Properties predicted by machine learning (not first-principles results).

Task: estimate the ML-r²SCAN+rVV10 with HSE06 band edges result for I4/mcm Mo2B(001) on F-43m CdS(110) (remark: this method failed a lab check).
Answer: electron injection barrier -0.14 eV

Task: estimate the ML-r²SCAN+rVV10 with HSE06 band edges result for a D022 NbGa₃ (001)/chalcopyrite-type CuPN₂ (101) Schottky contact (remark: this method failed a lab check).
Answer: electron injection barrier 1.94 eV

Task: estimate the ML-r²SCAN+rVV10 with HSE06 band edges result for Fm-3m Al(111) on R-3m CsICl2(10-11) (remark: this method failed a lab check).
Answer: electron injection barrier 1.53 eV

Task: estimate the ML-r²SCAN+rVV10 with HSE06 band edges result for I41/amd Sn(101) on P63/mmc BaAgSb(0001) (remark: this method failed a lab check).
Answer: electron injection barrier 0.71 eV

Q: What does ML-r²SCAN+rVV10 with HSE06 band edges give for a fcc Cu (100)/orthorhombic Sr₂In₂O₅ (100) Schottky contact (remark: this method failed a lab check)?
A: The electron injection barrier is 1.21 eV.

Task: estimate the ML-r²SCAN+rVV10 with HSE06 band edges result for P4/mmm NbRu(101) on R-3m RbLaO2(10-14) (remark: this method failed a lab check).
Answer: electron injection barrier 0.98 eV

Task: estimate the ML-r²SCAN+rVV10 with HSE06 band edges result for a cubic TaIr₃ (111)/tetragonal BaTiO₃ (100) Schottky contact (remark: this method failed a lab check).
Answer: electron injection barrier 0.34 eV

Task: estimate the ML-r²SCAN+rVV10 with HSE06 band edges result for a cubic ZrRu (100)/hexagonal AlN (112̄0) Schottky contact, lattice match 2 (remark: this method failed a lab check).
Answer: electron injection barrier 2.78 eV

Q: What does ML-r²SCAN+rVV10 with HSE06 band edges give for Fm-3m YSb(100) on R-3m CuCrO2(1-102) (remark: this method failed a lab check)?
A: The electron injection barrier is 1.43 eV.

Task: estimate the ML-r²SCAN+rVV10 with HSE06 band edges result for a tetragonal ZrH₂ (101)/tetragonal BaO₂ (110) Schottky contact (remark: this method failed a lab check).
Answer: electron injection barrier 1.02 eV

Q: What does ML-r²SCAN+rVV10 with HSE06 band edges give for a C15 MgCu₂ (111)/cubic NaBr (100) Schottky contact, lattice match 2 (remark: this method failed a lab check)?
A: The electron injection barrier is 1.49 eV.

Task: estimate the ML-r²SCAN+rVV10 with HSE06 band edges result for Pm-3m ZrIr3(100) on Fm-3m BaS(100) (remark: this method failed a lab check).
Answer: electron injection barrier 0.43 eV